# Estimates from a network trained on simulations for known or invented materials (not first-principles results)

- two-layer Bi₂Te₂S: ML-r2SCAN+rVV10 (remark: this method failed a lab check) separation energy per unit area 0.289 J/m²
- two-layer Mn₂PSr₂: ML-r2SCAN+rVV10 (remark: this method failed a lab check) separation energy per unit area 0.355 J/m²